# Properties predicted by machine learning for materials that may not exist (not calculations)

The (10-17) surface of Li4CaAs2 in R-3m was studied in ML-r²SCAN, where its E_surf equals 0.63 J m-2.